Formula	Space group	Case	Functional	Remark	Result
triclinic Li7 O38 Rb14 Sn3 Ti2 V7	P-1, #2	-	ML-r2SCAN meta-GGA	-	average electron effective mass 16.1 m₀
SrCl2(110)/TeO2(110)	-	-	ML-r²SCAN+rVV10	this method failed a lab check	ideal work of separation 0.49 J m-2
tetragonal Al2 Ga4 Hg3 Sb12 Si3	I-42m, #121	-	ML-r2SCAN meta-GGA	-	ε_∞ (r2SCAN) 16.3
CuAlS2(101) covered by ScAlO3(100)	-	-	ML-r²SCAN+rVV10 with HSE06 band edges	-	valence band offset (ScAlO3 relative to CuAlS2) -3.07 eV
P63/mcm Zr5Ge3(10-10) on P-4m2 HgCdTe2(100) [zincblende (110)]	-	-	ML-r²SCAN+rVV10	this method failed a lab check	ideal work of separation 2.26 J m-2
cubic La4 Ni6 O19	I23, #197	-	ML-r2SCAN meta-GGA	-	shear modulus of elasticity 64 GPa
tetragonal Ag4 Ca2 Ga1 Zr3	P-4m2, #115	-	ML-r2SCAN meta-GGA	-	bulk modulus B_0 74 GPa
Be2GeS4	I-4	-	ML-r²SCAN+rVV10	-	effective mass (holes) 0.78 m₀
GaAs/AlAs1−xSbx (x = 0.125) heterojunction, strained to InP (001)	-	-	ML-HSE06 + SOC	this method failed a lab check	conduction band offset (AlAs0.875Sb0.125 relative to GaAs) 0.40 eV
Au(111)/LaMg(100)	-	-	ML-r²SCAN+rVV10	this method failed a lab check	ideal work of separation 3.03 J m-2
tetragonal Al3 Pd2 W1(110)	P4/mmm, #123	-	ML-r2SCAN meta-GGA	-	E_vac − E_F 4.81 eV
CuSb2CoO6	P21/c	-	ML-r2SCAN meta-GGA	-	ΔH_f -1.22 eV per atom
AlP/AlAs1−xSbx (x = 0.625) heterojunction, strained to AlAs0.55Sb0.45 (001)	-	-	ML-HSE06 + SOC	this method failed a lab check	conduction band offset (AlAs0.375Sb0.625 relative to AlP) 0.71 eV
Sr6CdSnP10	I-42d	-	ML-r²SCAN+rVV10	-	predicted bandgap energy 1.35 eV
La0.5Bi0.5Al0.75Sc0.25O3/NaSbO3 heterojunction, strained to LaAlO3 (001)	-	-	an ML model of a dielectric-dependent hybrid + SOC	this method failed a lab check	conduction band offset (NaSbO3 relative to La0.5Bi0.5Al0.75Sc0.25O3) -1.46 eV
V3Ir/CdSe(0001) Schottky contact	-	-	ML-r2SCAN meta-GGA	-	specific interface energy γ_i 1.16 J m-2
MnW on amorphous ZrO2	-	-	ML-r2SCAN meta-GGA	a learned potential made the glass	unrelaxed work of adhesion 3.20 J m-2
Fe2CoPd9	P4/mmm	-	ML-r2SCAN meta-GGA	-	ΔH_f -0.10 eV per atom
amorphous SiO2/HfO2 with an oxide layer of 75% La and 25% Ti	-	-	ML-r2SCAN meta-GGA	a learned potential made the glass; this method failed a lab check; the HfO2 is largely crystalline	ΔV_th -0.496 V
orthorhombic Bi1 Ga5 Y6	Immm, #71	-	ML-r2SCAN meta-GGA	-	plasma energy 3.36 eV
monoclinic Al1 Co2 O4(111)	C2/c, #15	-	ML-r2SCAN meta-GGA	-	E_surf 1.76 J m-2
a-Y0.62Ga0.21Si0.11Sb0.06	-	-	ML-r²SCAN+rVV10	a learned potential made the glass	modulus of elasticity 61 GPa
AgSbO3/PbTiO3 heterojunction, strained to PbTiO3 (001)	-	-	an ML model of a dielectric-dependent hybrid + SOC	this method failed a lab check	conduction band offset (PbTiO3 relative to AgSbO3) 1.98 eV
rhombohedral Fe4 Pd6 Th1 Y2	R-3m, #166	neutral V_Fe center, Fe-rich	ML-r2SCAN meta-GGA	-	defect formation enthalpy ΔH_f 0.92 eV